melt-quenched amorphous Hf$_{0.65}$Ge$_{0.25}$Ta$_{0.1}$O$_{2.05}$ by ML-DFT (r2SCAN) (remark: a learned potential made the glass) -> zero-frequency dielectric constant 15.5